Approximate values from a learned model for possibly hypothetical materials (not simulated directly):

At the ML-r2SCAN and HSE06 level, SrCu2V2O8 [I-42d, tetragonal] shows a static dielectric constant of 11.6.